# Machine-learning estimates

[ML-DFT-HSE06] ZnWO3F2 (Cmcm), Cl on O's site (remark: further charges may be stable): (+/0) donor level above the valence band = 3.84 eV
[ML-DFT-HSE06] lanthanum indate (Pnma), Sn atom occupying an In lattice site (SnIn) (remark: further charges may be stable): (+/0) donor level above the valence band = 4.34 eV
[ML-DFT-HSE06] AgSnO(AsO₄) (C2/c), Cl atom occupying an O lattice site (ClO) (remark: further charges may be stable): (+/0) donor level above the valence band = 2.21 eV
[ML-DFT-HSE06] La₃CuO₅ (Pnma), Zr atom occupying a La lattice site (ZrLa) (remark: further charges may be stable): (+/0) donor level above the valence band = 3.09 eV
[ML-r2SCAN with HSE06 band edges] RbCu2VS4 (Ama2), P on S's site (remark: further charges may be stable): (+/0) donor level above the valence band = 0.29 eV
[ML-DFT-HSE06] KZn₂GaSe₄ (I-42m), Ga monovacancy (VGa) (remark: further charges may be stable): (+/0) donor level above the valence band = 0.81 eV
[ML-DFT-HSE06] monoclinic zinc tungstate, F atom occupying an O lattice site (FO) (remark: further charges may be stable): (+/0) donor level above the valence band = 3.76 eV
[ML-r2SCAN with HSE06 band edges] ReB₂₆N₂₇ (Cm), H interstitial defect (Hᵢ) (remark: further charges may be stable): (+/0) donor level above the valence band = 1.33 eV
[ML-r2SCAN+rVV10 with HSE06 band edges] AgVO₃·H₂O (Pnma), W atom occupying a vanadium lattice site (W_V) (remark: further charges may be stable): (+/0) donor level above the valence band = 2.36 eV
[ML-DFT-HSE06] ordered BeTe₀.₅Se₀.₅ (I4₁cd), Te monovacancy (VTe) (remark: further charges may be stable): (+/0) donor level above the valence band = 1.54 eV
[ML-DD-RSH-CAM] wadeite (K₂ZrSi₃O₉), Nb atom occupying a Zr lattice site (NbZr) (remark: further charges may be stable): (+/0) donor level above the valence band = 5.49 eV
[ML-DD-RSH-CAM] Bi₂Sb₁₄AsAuO₄₀ (P-6c2), O monovacancy (VO) (remark: further charges may be stable): (+/0) donor level above the valence band = 2.71 eV
[ML-r2SCAN with HSE06 band edges] Ba5Y8Ni4O21 (I4/m), Ba on Ni's site (remark: further charges may be stable): (+/0) donor level above the valence band = 0.92 eV
[ML-r2SCAN with HSE06 band edges] CaLuGaO₄ (P2₁2₁2₁), Lu-on-Ga antisite (LuGa) (remark: further charges may be stable): (+/0) donor level above the valence band = 0.82 eV
[ML-DFT-HSE06] boron nitride (P6₃mc), P atom occupying a N lattice site (PN) (remark: further charges may be stable): (+/0) donor level above the valence band = 0.49 eV
[ML-r2SCAN with HSE06 band edges] K₃Pu(BO₃)₂ (C2/m), H interstitial defect (Hᵢ) (remark: further charges may be stable): (+/0) donor level above the valence band = 1.69 eV